La19Y3Ga18Cu2Pt8 (Pm, No. 6)
functional: ML-r2SCAN meta-GGA
E_form: -0.9 eV/atom